compound & functional & remark & energy of formation ΔE_f [eV per atom] \\
\hline
a-ZrO2-TiO2-Al2O3-HfO2 (20.6 mol% TiO2, 5.2 mol% HfO2 and 3.1 mol% Al2O3, balance ZrO2) & ML-r²SCAN+rVV10 & a learned potential made the glass & -3.58 \\